Estimates, from a fitted model

For each compound: ML-estimated E_g [eV]; ML-estimated fusion temperature [K]
K2Ta4O11: 3.9 1935
Cs1.42Rb0.58NaScCl6: 5.4 955
Mg1.94Ni0.06SiO4: 6.8 2142
ZnC2.4I3.6O2S4H4: 3.2 474
Bi2Te1.7Se1.3: 0.23 902
tetragonal BeSiAs2 [I-42d]: 1.7 1695
Zn0.85Ga0.05P0.15Se0.95: 2.1 1419
CdCu2SiSe4: 1.9 1204
SiSnS3: 2.6 942
SbIO: 2.3 747
Na2Mg2BAs3: 1.7 1074
rhombohedral barium niobium silver oxide (Ba3NbAgO6) [R-3c]: 3.1 1698
Mn0.31Zn0.69SiN2: 3.9 1808
Cs0.1K0.9Ge2Se4: 2.0 802
SnBiTe3 [R-3]: 0.11 830
FeGa2.95Al0.05: 0.41 1044
Sm0.96Eu0.04H3O3: 5.4 952
sodium holmium telluride (NaHoTe2): 2.2 1576
terbium potassium indium telluride (TbK2InTe4): 1.8 1190
zinc bismuth sulfide (ZnBi2S4): 1.4 1040
Ba0.8Pb0.2CuTeF: 1.7 1265
lanthanum gallium iron oxide (La0.98Ga0.03Fe0.97O3): 2.2 2045
Cs2Pr2MgAg4S7: 2.3 1274
cesium lutetium zinc telluride (CsLuZnTe3): 1.8 1402